Surrogate-model predictions

film of hexagonal Mg(0001) on hexagonal Ti2GaN(10-11) by ML-estimated r²SCAN+rVV10 -> ideal work of separation 1.84 J m-2